Machine-learning estimates, not calculations

LaGa2(0001) grown on NbIr(101) was studied in ML-estimated r²SCAN+rVV10, where its work of separation equals 3.2 J/m².
NbP(103) grown on Ti3B4(001) was studied in ML-estimated r²SCAN+rVV10, where its work of separation equals 3.5 J/m².